Learned estimates of DFT results

## Sc4Au3In intermetallic (#166), (0001) facet
ML-r2SCAN meta-GGA results
surface energy: 1.24 J/m²